RbTmGeS₄ in R3m / ML-r²SCAN+rVV10 / m<sub>h</sub>*: 1.17 m₀
BeH<sub>2</sub> in C2/m / ML-r²SCAN / m<sub>h</sub>*: 1.55 m₀
SrMg2P2 in Fddd / ML-r²SCAN+rVV10 / m<sub>h</sub>*: 0.78 m₀
K<sub>2</sub>OsS<sub>2</sub>Br<sub>4</sub> in I4/mmm / ML-r²SCAN+rVV10 / m<sub>h</sub>*: 1.98 m₀
NaCuTiCl<sub>5</sub> in C2/c / ML-r²SCAN / m<sub>h</sub>*: 7.2 m₀
Ba<sub>4</sub>PmP<sub>6</sub>BrO<sub>20</sub> in Fddd / ML-r²SCAN+rVV10 / m<sub>h</sub>*: 7.9 m₀
CsPuNbO<sub>6</sub> in Imma / ML-r²SCAN / m<sub>h</sub>*: 7.1 m₀
Ba<sub>2</sub>SbI in R-3m / ML-r²SCAN+rVV10 / m<sub>h</sub>*: 2.38 m₀
AgC2N3 in P21/m / ML-r²SCAN+rVV10 / m<sub>h</sub>*: 1.96 m₀
NaCaNbO4 in Cmcm / ML-r²SCAN / m<sub>h</sub>*: 2.77 m₀
SrFe<sub>4</sub>V<sub>2</sub>O<sub>12</sub> in R-3 / ML-r²SCAN+U+rVV10 / m<sub>h</sub>*: 5.2 m₀
Cs3Y3CeS8 in R-3m / ML-r²SCAN+rVV10 / m<sub>h</sub>*: 1.39 m₀
SrErCr<sub>2</sub>O<sub>8</sub> in F222 / ML-r²SCAN+U / m<sub>h</sub>*: 7.6 m₀
Hg<sub>3</sub>As<sub>4</sub>O<sub>8</sub> in P2<sub>1</sub>/c / ML-r²SCAN+rVV10 / m<sub>h</sub>*: 1.57 m₀
Rb2Ti4O9 in C2/m / ML-r²SCAN / m<sub>h</sub>*: 11.0 m₀
Cu<sub>3</sub>As<sub>4</sub>O<sub>6</sub>F<sub>6</sub> in I23 / ML-r²SCAN+U / m<sub>h</sub>*: 7.5 m₀